Estimates only: a machine-learned model predicted what each named method would give, and no value below is a calculation or measurement. Some random noise has been added.

When one Re atom in place of a host Si atom immediately neighbouring an extra Cl atom between lattice sites in Si (Fd-3m) is treated with estimated HSE06, the binding energy (separated minus paired, all defects neutral) is 1.5 eV.
Next is substitutional Ni on the Si site paired with La at a site normally held by Ge at nearest-neighbour distance in SiGe (remark: all defects neutral), where estimated HSE06 puts the defect-pair binding energy at 2.3 eV.
The entry for the amorphous Ba0.8La0.2O1.1/Si(001) interface with an extra Pt atom between lattice sites (remark: an idealized interface; a learned potential made the glass) records the estimated r2SCAN solute segregation energy (energy with the dopant at its preferred interface site less that with it in the semiconductor) as -0.6 eV.
Evaluating the segregation energy (minimum dopant energy over interface sites minus its energy within the semiconductor) for the Au interstitial at the interface of Si(001) with an overlayer of Co (remark: an idealized interface) with estimated r2SCAN gives -2.7 eV.
As for crystalline InGaZnO4, with Ga and Zn ordered in rows containing H substituting for O and the Ti interstitial as nearest neighbours (remark: all defects neutral), the pair binding energy with estimated HSE06 comes out at 0.5 eV.
Method: estimated HSE06; property: incremental interstitial binding energy; structure: Pd at an interstitial site added to a complex of one vacancy and four Al on adjoining lattice sites in silicon (remark: all defects neutral); value: 2.5 eV.
The estimated r2SCAN+rVV10 relaxed interfacial work of separation for TiN(001) on tungsten carbide-type TaN(10-10) with 0.60 ML of N between them (remark: this method has passed no lab check, and failed one on pairs that react) is about 0.4 J/m².
Estimated r2SCAN+rVV10 puts the relaxed separation work (lower of the values for leaving the impurity on the film or on the substrate) for β-gallia-type Ga2O3(100) coated with Zn(0001), with 12.3 atoms of S per square nanometre at the boundary (remark: this method failed a lab check: a work of adhesion's change between two substrates) at 0.3 J/m2.
The table lists the estimated HSE06 binding energy (cost of moving the two defects far apart, all species neutral) for a single Cr interstitial in the first coordination shell of interstitial N in Ge as 2.47 eV.
For a system consisting of the Nb(110)/β-YF3-type YF3(010) interface after the addition of 0.58 ML of O (remark: this method failed a lab check: a work of adhesion's change between two substrates), the estimated r2SCAN+rVV10 relaxed interfacial work of separation is 0.6 J/m2.
Using estimated HSE06, we find that the capture energy (drop in energy on adding one neutral interstitial to the neutral cluster) for a cluster of one Ga substituted next to a vacancy in germanium with one N atom in an interstitial position attached is about 3.63 eV.
For the NiAl(110)/TiO2-ended SrTiO3(001) (cubic perovskite structure) stack with H at a dose of 2.2e14 cm^-2 between the layers (remark: this method failed a lab check: a work of adhesion's change between two substrates), estimated r2SCAN+rVV10 gives the relaxed separation energy per unit area as 1.0 J/m2.
Using estimated HSE06, we find that the binding energy (separated minus paired, all defects neutral) for a single Au atom replacing Si with W substituting for Si as its nearest neighbour in HfSiO4 is 2.3 eV.
We consider an interface holding S at an areal density of 8.3 nm^-2 between Au(111) and AlF3(01-12) (rhombohedral trifluoride structure) (remark: this method failed a lab check: a work of adhesion's change between two substrates), for which the estimated r2SCAN+rVV10 interfacial work of separation (both surfaces relaxed, impurity retained by the one that binds it more strongly) is about 0.4 J/m².
